# Values estimated by a neural network

Task: estimate the ML-r2SCAN meta-GGA result for a neutral oxygen monovacancy in RbNa2PO4 (Pmn21) (in the oxygen-rich limit).
Answer: energy of formation 5.12 eV

Q: What does ML-r2SCAN meta-GGA give for a neutral germanium monovacancy in Ac3Y2Co6Ge4 (P-6m2) (in the germanium-rich limit)?
A: The energy of formation is 2.83 eV.

Q: What does ML-r2SCAN+U give for a neutral oxygen monovacancy in Ti4Tl4Fe3CoO20 (P-1) (in the oxygen-rich limit)?
A: The energy of formation is 1.28 eV.

Task: estimate the ML-r2SCAN meta-GGA result for a neutral magnesium monovacancy in magnesium zirconate (P21/c) (in the magnesium-rich limit).
Answer: energy of formation 9.17 eV

Task: estimate the ML-r2SCAN meta-GGA result for a neutral nitrogen monovacancy in TaSc3N4 (R-3m) (in the nitrogen-rich limit).
Answer: energy of formation 3.86 eV

Task: estimate the ML-r2SCAN meta-GGA result for a neutral chromium monovacancy in CrRu2 (I41/amd) (in the chromium-rich limit).
Answer: energy of formation 2.42 eV

Task: estimate the ML-r2SCAN meta-GGA result for a neutral vanadium monovacancy in V9C4Se4N4 (P31m) (in the vanadium-rich limit).
Answer: energy of formation 3.70 eV

Task: estimate the ML-DFT (PBEsol) result for a neutral boron monovacancy in Ga2AlB3 (P-3) (in the boron-rich limit).
Answer: energy of formation 1.30 eV

Task: estimate the ML-r2SCAN meta-GGA result for a neutral scandium monovacancy in Sc3AuZn2 (P-3m1) (in the scandium-rich limit).
Answer: energy of formation 1.85 eV

Q: What does ML-r2SCAN meta-GGA give for a neutral Te vacancy in SnMo6Te8 (R-3) (Te-rich)?
A: The energy of formation is 2.12 eV.

Task: estimate the ML-r2SCAN meta-GGA result for a neutral Ti vacancy in TiBeSi2 (P4/nmm) (Ti-rich).
Answer: energy of formation 3.50 eV

Task: estimate the ML-r2SCAN meta-GGA result for a neutral uranium monovacancy in LaUO2Cl2 (P4mm) (in the uranium-rich limit).
Answer: energy of formation 2.48 eV